According to ML-r2SCAN, monoclinic TaHo₂NaO₆ [C2/m] has an isochoric specific heat at 298 K of 0.31 J/(g K). At the ML-r2SCAN level, Ag3HfCl7 [Cm] shows an isochoric specific heat at 298 K of 0.35 J/(g K).